crystal	space group	case	method	remark	result
amorphous B40Ba9Ni51	-	-	ML-r²SCAN	a learned potential made the glass	mass per unit volume 6.61 g/cm^3
amorphous Zn0.6Ga0.23Sn0.09Al0.08O1.245	-	-	ML-r2SCAN+rVV10	a learned potential made the glass	E_form -1.84 eV/atom
MgHgSi2P4	I-4	Li on Hg's site	ML-HSE	further charges may be stable	(0/-) charge transition level above the VBM 0.06 eV
Mn2NiN6O18	P-1	(01-2) surface, from the bulk band edges	ML-r2SCAN+U	-	ionization energy 7.26 eV
Li2ZnSnS4	I-42m	Li_i diffusion, ion charge: 1, path: the easiest	ML-r2SCAN on a learned potential's paths	-	migration energy ΔE_m 0.55 eV
NbSnBr3	Immm	-	ML-TASK	-	estimated energy band gap 0.93 eV
Ir(001) on top of KCl(001)	-	-	ML-r2SCAN+rVV10 with HSE06 band edges	-	n-type barrier height 3.19 eV
CaHfGeO5	C2/c	-	ML-HSE	-	high-frequency dielectric constant 3.32
Ca3Nb4Cd8	Fm-3m	-	ML-r²SCAN	-	G 30.8 GPa
YLa3Se6	P2_1/m	point defect Y_La, in the growth that favours it most	ML-r2SCAN with HSE06 band edges	further charges may be stable	energy of defect formation with the Fermi level at the gap centre 0.08 eV
Pd(001) on top of Ca-ended CaTiO3(010)	-	-	ML-r2SCAN+rVV10	this method failed a lab check	interfacial cleavage energy 1.22 J/m²
K3InSb3	Cm	-	ML-HSE	-	estimated energy band gap 0.37 eV
Dy3CoGeO8	P2_1	-	ML-r²SCAN	4f levels left out	estimated energy band gap 1.12 eV
SiTeSe	P-4	-	ML-r2SCAN+rVV10	-	K_0 20.3 GPa
Bi4Ta2O11	P-1	point defect Ho_Ta	ML-r2SCAN with HSE06 band edges	further charges may be stable; 4f levels left out	(+/0) charge transition level above the VBM 0.54 eV
AlP0.9375As0.0625/Ga0.8125Al0.1875As interface (substrate: GaAs(001))	-	-	ML-HSE06+SOC	this method failed a lab check	conduction band offset E_c(Al0.1875Ga0.8125As) − E_c(AlAs0.0625P0.9375) 0.45 eV
TiN(100) deposited on Sr3As4(010)	-	-	ML-r2SCAN+rVV10 with HSE06 band edges	this method failed a lab check	n-type barrier height 0.30 eV
(100)-oriented LiScSe2 surface	Fd-3m	-	ML-r²SCAN	-	ionization energy 5.51 eV
(112)-oriented AuAsTe surface	Cm	-	ML-r2SCAN+rVV10	-	WF 4.87 eV
La(CN2)F	P2_1/m	-	ML-r²SCAN	-	hole effective mass m_p* 1.30 m_e
(111)-oriented LiBa2Bi surface	Fm-3m	-	ML-r²SCAN	-	C adsorption energy (r2SCAN) 3.14 eV
Na6SmPd3Se3S5	Pc	-	ML-r²SCAN	-	E_f -1.14 eV/atom
Mg3WO6	Ia-3	-	ML-HSE	-	high-frequency dielectric constant 3.69
Zr3Te(100) deposited on AlInN2(010) [wurtzite (10-10)]	-	-	ML-r2SCAN+rVV10 with HSE06 band edges	this method failed a lab check	n-type barrier height 0.38 eV
Mg3Ga2O4	R-3m	-	ML-r²SCAN	-	G 78 GPa
LiMoO2(VO4)	Pna2_1	-	ML-r²SCAN	-	hole effective mass m_p* 4.4 m_e
CaCN2(01-12) covered by TlAgTe(100)	-	-	ML-r2SCAN+rVV10 with HSE06 band edges	-	valence band offset E_v(TlAgTe) − E_v(CaCN2) 1.41 eV
Ca2SeS	P6_3/mmc	-	ML-r²SCAN	without LO-TO splitting	highest phonon wavenumber at q = 0 (without LO–TO splitting) 296 cm-1
(21-1)-oriented Mg3Si2 surface	C2/c	-	ML-r²SCAN	-	WF 3.87 eV
amorphous Mg54O5Si41 (2.349 g/cm3)	-	-	ML-r2SCAN+rVV10	a learned potential made the glass	elastic modulus 77 GPa
amorphous Na35S17Se48	-	-	ML-r2SCAN+rVV10	a learned potential made the glass	E_form -0.46 eV/atom
Fe4BS8	Cccm	-	ML-r²SCAN	-	G 35.1 GPa